ML estimates for possibly hypothetical materials

With ML-r2SCAN, we obtain for PbZr₃ [I-4] a predicted band gap of 0.00 eV.

Calculations on Mn₇Ru [Fm-3m] with ML-r2SCAN yield a predicted band gap of 0.00 eV.

Calculations on Gd₂Si₂O₇ [P2₁/c] with ML-r2SCAN+U yield a predicted band gap of 4.87 eV.

With ML-r2SCAN, we obtain for Sr6AlGe3Au2 [P42/nnm] a predicted band gap of 0.00 eV.

Calculations on TiScCu₂S₄ [F-43m] with ML-r2SCAN yield a predicted band gap of 0.00 eV.

Calculations on Cu₃PtPd₂ [R-3m] with ML-r2SCAN yield a predicted band gap of 0.00 eV.

With ML-r2SCAN, we obtain for Ni₁₁Ga₂AlCa₂B [P3m1] a predicted band gap of 0.00 eV.

Calculations on Cd₃InCs₄F₁₂ [Im-3m] with ML-r2SCAN yield a predicted band gap of 0.00 eV.

Calculations on LaCo2Ru [R-3m] with ML-r2SCAN yield a predicted band gap of 0.00 eV.

With ML-r2SCAN+rVV10, we obtain for C₆Na₉ClCuN₂O₄ [P-1] a predicted band gap of 1.30 eV.

With ML-r2SCAN+rVV10, we obtain for Pd₂Lu₃ [I4/mmm] a predicted band gap of 0.00 eV.

With ML-r2SCAN, we obtain for La2PdCu6Al3 [P2/m] a predicted band gap of 0.00 eV.

With ML-PBEsol, we obtain for Li3LaPd2 [C2/m] a predicted band gap of 0.00 eV.

With ML-r2SCAN, we obtain for GaNbHfN [P6₃mc] a predicted band gap of 0.00 eV.

Calculations on AlPt₂Sr₂ [Immm] with ML-r2SCAN yield a predicted band gap of 0.00 eV.

Calculations on Sn₂GeI₄ [P2₁] with ML-r2SCAN+rVV10 yield a predicted band gap of 1.58 eV.